compound; symmetry; case; functional; remark; result
Cs₂YF₅; No. 63; -; ML-PBE0; -; heat of formation -3.6 eV/atom
Co5Al2GeB2; P4/mbm; -; ML-DFT-r2SCAN; -; B_0 222 GPa
amorphous Se52Sb12S36; -; -; ML-r2SCAN+D3; a learned potential made the glass; estimated E_g excluding tail states 1.5 eV
Y₃Mn₂Si₂C₃; No. 139; -; ML-DFT-r2SCAN; -; B_0 118 GPa
melt-quenched amorphous Ti₀.₅₉Ge₀.₄₁O₂; -; -; ML-r2SCAN+rVV10; a learned potential made the glass; energy of formation -2.6 eV/atom
LuCo₄Be; No. 160; -; ML-DFT-r2SCAN; -; G-modulus 45 GPa
ScSi₂O₆; No. 13; -; ML-DFT-r2SCAN; -; heat of formation -3.0 eV/atom
ZnAl₂Te₄ (zinc aluminum telluride); No. 82; Al–Zn antisite pair, charge: 0; ML-r2SCAN+rVV10; -; antisite pair formation energy (nearby sites) 0.3 eV